Surrogate-model predictions

formula  space group  system  method  result
wurtzite GaN  P63mc  1NN complex of a single Ta atom replacing Ga with the Ti-on-Ga substitution  ML-HSE06  binding energy of the 0 complex 0.46 eV
wurtzite AlN  -  interstitial C next to one Mn atom in place of a host Al atom  ML-predicted HSE06  binding energy evaluated at mid-gap 1.29 eV